{"compound": "Tl₄Ni₄Sb₉As₃S₂₄", "space_group": "P2₁, monoclinic", "method": "ML-hybrid DFT (HSE06)", "ε_∞": 8.2}
{"compound": "Cs₄Bi₂O₅", "space_group": "C2/m, monoclinic", "method": "ML-DFT (r2SCAN)", "optical dielectric constant calculated with r2SCAN": 3.42}